| Formula | Method | Remark | Schottky barrier height for electrons [eV] |
|---|---|---|---|
| Pt6Si5(001) (P21/m) on top of BiSe2(10-1) (C2/m) | ML-r2SCAN+rVV10 with HSE06 band edges | this method failed a lab check | 0.47 |
| Ru(0001) (P63/mmc) on top of Gd3BiO3(001) (C2/m) | ML-r2SCAN+rVV10 with HSE06 band edges | this method failed a lab check; 4f levels left out | 1.04 |
| TaSb2(10-1) (C2/m) on top of AlInN2(100) (Pmc21) [wurtzite (11-20)] | ML-r2SCAN+rVV10 with HSE06 band edges | this method failed a lab check | 0.54 |
| Ni3N(0001) (P6322) on top of MgAs4(100) (P41212) | ML-r2SCAN+rVV10 with HSE06 band edges | this method failed a lab check | 0.90 |
| Pm-3m MgPd(110) on Fm-3m SrO(100) | ML-r2SCAN+rVV10 with HSE06 band edges | this method failed a lab check | 1.76 |
| TbZn(110) (Pm-3m) on top of Nd2O3(01-11) (P-3m1) | ML-r2SCAN+rVV10 with HSE06 band edges | this method failed a lab check; 4f levels left out | 1.13 |
| InTe(100) (Fm-3m) on top of Bi4Si3O12(100) (I-43d) | ML-r2SCAN+rVV10 with HSE06 band edges | this method failed a lab check | 1.86 |
| PtSb(10-11) (P63/mmc) on top of Sb2Te3(0001) (R-3m) | ML-r2SCAN+rVV10 with HSE06 band edges | this method failed a lab check | -0.09 |